Surrogate-model predictions for materials that may not exist (not simulated directly).

TlH5P2O8 [C2/c] by ML-r²SCAN + SOC -> VB spin-splitting coefficient α 0.0000 eV Å
monoclinic CaY4PbF16 [P2] by ML-r²SCAN shifted to the HSE06 gap -> static electronic birefringence 0.0134